Estimates, from a fitted model

For each compound: ML-estimated band gap [electron volts]; ML-estimated compression modulus [gigapascals]; ML-estimated enthalpy of formation ΔH_f [eV/atom]; ML-estimated Debye temperature Θ_D [K]
Na0.47K0.53AsSe2, 1.9 17.7 -0.63 170
Cs0.8Tl0.2Ta3Se2O12, 3.8 67 -2.26 300
GdAs0.2V1.8BiO8, 2.7 107 -2.50 350
B5.97Al0.03P, 3.3 185 -0.37 1200
Ca2ZnMoS6, 2.0 41.2 -1.33 280
CuBS1.8O0.2, 3.2 121 -0.55 460
Mg1.11SiNi0.89O4, 4.9 151 -2.70 730
Li3Fe3Si6As4O28, 3.0 87 -2.27 530
Ba3V3ClSe10, 0.9 31.0 -1.36 180
NaSrZn6Sb5, 0.22 44.5 -0.34 200
EuLuTlSe3, 1.6 41.6 -1.74 180
Cd0.7Ge2Hg0.3Na2S6, 2.8 26.7 -0.77 220
Mn2SnSe0.5S3.5, 1.7 50 -0.80 290
CuN1.95V0.05O6, 3.1 14.9 -0.40 260
gallium vanadate, 3.0 111 -2.29 510
La1.2Gd1.8Mg0.5SiS7, 2.9 68 -1.96 290